Surrogate-model predictions

| compound | functional | remark | work of separation [J/m²] |
|---|---|---|---|
| Cmcm ScGe(111)/I-42d AgGaS2(103) stack | estimated r2SCAN+rVV10 | this method failed a lab check: work of separation | 1.53 |
| P4/mbm V3B2(110)/P4_2/nmc HfO2(100) stack | estimated r2SCAN+rVV10 | this method failed a lab check: work of separation | 2.25 |
| Pm-3m YZn(110)/Fd-3m MgCu2(100) stack | estimated r2SCAN+rVV10 | - | 2.56 |
| Fm-3m HfB12(100)/Fm-3m Al(100) stack | estimated r2SCAN+rVV10 | - | 2.98 |
| P4/mbm Hf3Si2(110) on I4/mmm TiAl3(101) | estimated r2SCAN+rVV10 | - | 3.92 |
| I4/m Nb5Te4(110) on Pm-3m ZrRu(110) | estimated r2SCAN+rVV10 | - | 1.89 |
| P4/mmm FePt(101) on Fm-3m HfC(100) | estimated r2SCAN+rVV10 | - | 2.39 |
| C2/c SnNb2O6(001)/P4_12_12 SiO2(101) stack | estimated r2SCAN+rVV10 | - | 2.32 |
| film of Ni(001) on SnO2(100) (rutile structure) | estimated r2SCAN+rVV10 | this method failed a lab check: a work of adhesion's change between two substrates | 2.16 |
| film of Fe(110) on Y2SiO5(−111) (X2 oxyorthosilicate structure) | estimated r2SCAN+rVV10 | this method failed a lab check: a work of adhesion's change between two substrates | 1.38 |
| P4_2/mnm IrO2(110)/F-43m YNiBi(110) stack | estimated r2SCAN+rVV10 | this method failed a lab check: work of separation | 3.08 |
| Pm-3m FeNi3(110)/P6_3/mcm Nb5N6(10-12) stack | estimated r2SCAN+rVV10 | - | 3.33 |
| P-3m1 Ba5Nb4O15(0001)/P-3m1 MgCl2(0001) stack | estimated r2SCAN+rVV10 | - | 0.28 |
| P2_13 PdGa(110)/Pm-3m YPd3(111) stack | estimated r2SCAN+rVV10 | - | 2.93 |
| Fm-3m Al(100) on P4/mmm NbIr(101) | estimated r2SCAN+rVV10 | - | 3.84 |
| Fm-3m Co2MnGa(100)/P2_1/c Pb2O3(10-1) stack | estimated r2SCAN+rVV10 | this method failed a lab check: work of separation | 3.12 |
| Fm-3m NbN(100)/R-3m RbSmSe2(0001) stack | estimated r2SCAN+rVV10 | this method failed a lab check: work of separation | 0.27 |
| P6_3/mmc Ru2B3(10-12)/P4_2/mnm Ti2N(110) stack | estimated r2SCAN+rVV10 | - | 5.27 |
| Fddd SrN6(011)/Pbca ZnSb(010) stack | estimated r2SCAN+rVV10 | - | 0.3 |
| P-3m1 Ti2O(10-10)/Fm-3m Pt(110) stack | estimated r2SCAN+rVV10 | - | 6.6 |
| Pm-3m TmAu(111)/Pm-3m LiTl(111) stack | estimated r2SCAN+rVV10 | - | 2.1 |
| P4/mbm Hf3Si2(110)/I4/m Ti5Se4(100) stack | estimated r2SCAN+rVV10 | - | 2.8 |
| I4/mmm TiGa3(112)/P-31m Ta2N(10-10) stack | estimated r2SCAN+rVV10 | - | 3.68 |
| P4/mbm V3B2(201) on Pm-3m LiTl(110) | estimated r2SCAN+rVV10 | - | 2.36 |